Task: estimate the ML-r2SCAN meta-GGA result for the (110) face of HfNiIrAl intermetallic (space group F-43m).
Answer: work function φ 4.30 eV